Estimates from a network trained on simulations for possibly hypothetical materials (not simulated directly)

1. YInTiO5 (space group No. 15), (1 0 0) face: ML-r²SCAN surface energy 0.8 J/m²
2. NbSe2(0001)/ScPtSb(110): ML-r2SCAN+rVV10 with HSE06 band edges (remark: this method failed a lab check) electron barrier 0.8 eV